Estimates from a network trained on simulations for known or invented materials (not calculations):

ML-r²SCAN+rVV10 run on K6SeS2 (P31m) finished: enthalpy of formation = -1.24 eV per atom